Surrogate-model predictions

3C-silicon carbide, chlorine-on-carbon substitution adjacent to a gallium-on-silicon substitution
functional: estimated HSE06 hybrid DFT
remark: shallow levels aren't counted
(+/0) defect level above the top of the valence band: 2.07 eV

diamond-cubic germanium, tellurium on a lattice site adjacent to a hydrogen interstitial defect
functional: ML-HSE06 hybrid DFT
pair binding energy (neutral defects, energy released on pairing): 1.82 eV

rutile tin dioxide, calcium-on-tin substitution adjacent to a fluorine-on-oxygen substitution
functional: surrogate HSE06 hybrid DFT
remark: shallow levels aren't counted
(0/-) defect level above the top of the valence band: 0.91 eV

α-quartz silica, silicon monovacancy adjacent to a beryllium interstitial defect
functional: estimated HSE06 hybrid DFT
pair binding energy (V_{Si} (q = -1) + Be_{i} (q = +2) ⇌ (V_{Si}-Be_{i}) (q = +1), energy released on pairing): 4.95 eV

cubic zinc telluride, rhenium-on-zinc substitution adjacent to an yttrium-on-zinc substitution
functional: surrogate HSE06 hybrid DFT
pair binding energy (neutral defects, energy released on pairing): 0.93 eV

zinc-blende indium phosphide, phosphorus monovacancy adjacent to a sodium interstitial defect
functional: estimated HSE06 hybrid DFT
remark: shallow levels aren't counted
(2+/0) defect level above the top of the valence band: 0.8 eV

alpha-Al2O3 [R-3c], Be on Al's site next to interstitial F
functional: ML-estimated HSE06 hybrid DFT
remark: shallow levels aren't counted
(-/2-) defect level above the top of the valence band: 2.72 eV

monoclinic ordered Hf0.5Zr0.5O2 [Pc], magnesium-on-hafnium substitution adjacent to a hafnium self-interstitial, alloy in an ordered configuration
functional: ML-predicted HSE06 hybrid DFT
pair binding energy (Fermi level at the host's own trapped hole's level, energy released on pairing): 0.77 eV

cubic BN (boron nitride) [F-43m], carbon-on-nitrogen substitution adjacent to a potassium-on-boron substitution
functional: ML-estimated HSE06 hybrid DFT
remark: shallow levels aren't counted
(0/-) defect level above the top of the valence band: 1.87 eV

cubic indium(III) oxide, nitrogen-on-oxygen substitution adjacent to an yttrium-on-indium substitution
functional: surrogate HSE06 hybrid DFT
pair binding energy (N_{O} (q = +3) + Y_{In} (q = 0) ⇌ (N_{O}-Y_{In}) (q = +3), energy released on pairing): 0.01 eV

orthorhombic Si2N2O (disilicon dinitride oxide) [Cmc21], arsenic-on-nitrogen substitution adjacent to a sulfur-on-nitrogen substitution
functional: ML-HSE06 hybrid DFT
pair binding energy (EF at midgap, energy released on pairing): 0.13 eV

cubic CdTe (cadmium telluride) [F-43m], migration of the tantalum interstitial, zinc-blende, +1 charge state
functional: ML-HSE06 hybrid DFT
migration barrier: 1.09 eV

monoclinic InGaZnO4 (IGZO) [P2/m], iron-on-gallium substitution adjacent to a tantalum-on-zinc substitution, alloy in an ordered configuration
functional: estimated HSE06 hybrid DFT
remark: shallow levels aren't counted
(3+/2+) defect level above the top of the valence band: 1.74 eV

Ga2O3 [C2/m], C migration by the interstitial mechanism, β-phase, charge -2
functional: surrogate r2SCAN meta-GGA
migration barrier: 1.48 eV

wurtzite ZnO [P63mc], interstitial Co next to interstitial F
functional: ML-predicted HSE06 hybrid DFT
remark: shallow levels aren't counted
(+/0) defect level above the top of the valence band: 1.84 eV

ZnSe [F-43m], Hf migration by the vacancy mechanism, zinc-blende, on Zn's site, paired with a vacancy of Zn, charge -2
functional: ML-estimated HSE06 hybrid DFT
migration barrier: 1.78 eV

C [Fd-3m], Sb on C's site next to interstitial Cl
functional: estimated HSE06 hybrid DFT
pair binding energy (neutral defects, energy released on pairing): 2.48 eV

cubic yttria [Ia-3], phosphorus-on-oxygen substitution adjacent to a tungsten-on-yttrium substitution
functional: surrogate HSE06 hybrid DFT
pair binding energy (neutral defects, energy released on pairing): 3.31 eV

rhombohedral LAO, carbon-on-oxygen substitution adjacent to a nitrogen interstitial defect
functional: ML-HSE06 hybrid DFT
pair binding energy (C_{O} (q = 0) + N_{i} (q = 0) ⇌ (C_{O}-N_{i}) (q = 0), energy released on pairing): 2.3 eV

monoclinic ZrO2 (zirconium dioxide) [P21/c], migration of the zinc interstitial, monoclinic, +2 charge state
functional: ML-predicted r2SCAN meta-GGA
migration barrier: 2.14 eV

m-hafnia, tellurium-on-oxygen substitution adjacent to an iron interstitial defect
functional: ML-HSE06 hybrid DFT
remark: shallow levels aren't counted
(0/-) defect level above the top of the valence band: 5.27 eV

cubic GaSb (gallium antimonide) [F-43m], V_{Ga}-mediated Zr_{Ga} diffusion, zinc-blende, neutral
functional: estimated HSE06 hybrid DFT
migration barrier: 1.88 eV

hexagonal lanthana [P-3m1], aluminum-on-lanthanum substitution adjacent to a silicon-on-oxygen substitution
functional: ML-estimated HSE06 hybrid DFT
remark: shallow levels aren't counted
(0/-) defect level above the top of the valence band: 3.49 eV

orthorhombic TiSi2 (titanium disilicide) [Fddd], V_{Ti}-mediated As_{Ti} diffusion, C54
functional: ML-estimated r2SCAN meta-GGA
migration barrier: 3.74 eV

TiO2 [P42/mnm], Ba migration by the vacancy mechanism, rutile, on Ti's site, paired with a vacancy of Ti, charge -6
functional: ML-estimated HSE06 hybrid DFT
migration barrier: 2.1 eV

cubic GaP (gallium phosphide) [F-43m], migration of the bromine interstitial, zinc-blende, -1 charge state
functional: surrogate r2SCAN meta-GGA
migration barrier: 0.98 eV

zinc-blende SiGe [F-43m], N on Ge's site next to P on Si's site, an ordered alloy
functional: surrogate HSE06 hybrid DFT
pair binding energy (EF at the CBM, energy released on pairing): 1.22 eV

CuAu-type In0.5Ga0.5As, aluminum-on-gallium substitution adjacent to a beryllium-on-gallium substitution, alloy in an ordered configuration
functional: estimated HSE06 hybrid DFT
pair binding energy (EF at the CBM, energy released on pairing): -0.02 eV

molybdenite (molybdenum disulphide) [P63/mmc], copper interstitial defect adjacent to a vanadium interstitial defect
functional: ML-HSE06 hybrid DFT
pair binding energy (Cu_{i} (q = +1) + vanadium_{i} (q = +1) ⇌ (Cu_{i}-vanadium_{i}) (q = +2), energy released on pairing): 0.09 eV

zircon-type hafnium silicate, tantalum-on-silicon substitution adjacent to a silicon monovacancy
functional: ML-predicted HSE06 hybrid DFT
pair binding energy (Ta_{Si} (q = +1) + V_{Si} (q = -4) ⇌ (Ta_{Si}-V_{Si}) (q = -3), energy released on pairing): 1.66 eV

wurtzite GaN [P63mc], O on N's site next to interstitial Li
functional: ML-estimated HSE06 hybrid DFT
remark: shallow levels aren't counted
(2+/0) defect level above the top of the valence band: 3.09 eV

cubic calcium fluoride, indium-on-calcium substitution adjacent to a nitrogen interstitial defect
functional: surrogate HSE06 hybrid DFT
remark: shallow levels aren't counted
(3+/2+) defect level above the top of the valence band: 1.85 eV